Surrogate-model predictions

Calculations on F on O's site next to interstitial O in monoclinic ZrO2 (space group P21/c) with ML-estimated HSE06 yield a binding energy (positive if they attract) (Fermi level at mid-gap) of 1.12 eV. Calculations on a nearest-neighbor pair of Ti substituting for Hf and Be in place of one Hf atom in HfZrO4 (space group Pc) (an ordered alloy) with surrogate HSE06 yield a binding energy, neutral complex from neutral partners of 0.47 eV. With ML-HSE06, we obtain for a complex of a S_As substitution and tungsten on the boron site in cubic BAs (space group F-43m) a binding energy of the complex formed via S_As(+1) + W_B(+1) → S_As–W_B(+2) of 0.39 eV. Calculations on the nearest-neighbour configuration of a single H interstitial and a single Mn atom replacing Si in zircon-type HfSiO4 with ML-estimated HSE06 yield a E_B (neutral) of 4.17 eV. Calculations on substitutional P on the O sublattice beside F on the O site in bixbyite Y2O3 with surrogate HSE06 yield a pair binding energy (F_O(-1) + P_O(-1) → F_O–P_O(-2)) of 0.2 eV. Calculations on Cd on Al's site next to Hf on Al's site in alpha-Al2O3 (space group R-3c) with ML-predicted HSE06 yield a charge-conserving binding energy for Cd_Al(0) + Hf_Al(+1) → Cd_Al–Hf_Al(+1) of 0.24 eV. Calculations on C on the O sublattice directly beside Zr occupying one Zn site in wurtzite ZnO with surrogate HSE06 yield a fixed-charge binding energy (q = +1) of 1.44 eV. Calculations on Mg on Ga's site next to Na on Ga's site in zinc-blende GaSb (space group F-43m) with ML-HSE06 yield an energy released by the reaction Mg_Ga(-1) + Na_Ga(-1) → Mg_Ga–Na_Ga(-2) of -0.09 eV. Calculations on the N_C-Cr_i complex in 4H-SiC with ML-predicted HSE06 yield a binding energy at E_F = the valence band's top of -1.02 eV. With estimated HSE06, we obtain for In occupying one Ga site immediately neighbouring the Nb_Zn substitutional defect in crystalline InGaZnO4, with Ga and Zn ordered in rows a binding energy, neutral complex from neutral partners of 0.08 eV. Calculations on a B_Ge substitution paired with a Pt atom occupying a Ge site in diamond-cubic Ge (space group Fd-3m) with ML-predicted HSE06 yield a reaction energy gain for B_Ge(-1) + Pt_Ge(+1) → B_Ge–Pt_Ge(0) of 0.2 eV. Calculations on the Mo_Hf-V_O pair in monoclinic HfO2 with ML-estimated HSE06 yield an energy gain upon Mo_Hf(+2) + v_O(+2) → Mo_Hf–v_O(+4) of -0.84 eV.